Learned estimates of DFT results for possibly hypothetical materials (not calculations).

Calculations on V3NiIr2GaAl2 (Amm2) with ML-r2SCAN yield a Pugh's ratio B/G of 1.97.
With ML-r2SCAN, we obtain for AuPdGa3MgSr2 (C222_1) a Pugh's ratio B/G of 2.31.
Calculations on Ce2DyGe2 (C2) with ML-r2SCAN yield a Pugh's ratio B/G of 1.58.
Calculations on Ta10Co12Si3Ge7Au3 (P4/mcc) with ML-r2SCAN yield a Pugh's ratio B/G of 2.21.